Within ML-r2SCAN meta-GGA, monoclinic AuRhBa5 [Pm] is found to have a bulk elastic modulus of 13 GPa.
Within ML-r²SCAN+rVV10, bilayer TaNiTe5 (remark: this method failed a lab check) is found to have a work of separation W_sep of 0.35 J/m².